Calculated results with some random noise added

At the approximate HSE06 level, As atom at an interstitial site with charge -1 in GeO2 (α-quartz) shows a kinetic barrier to long-range diffusion (at least along [0 0 1]) of 1.7 eV.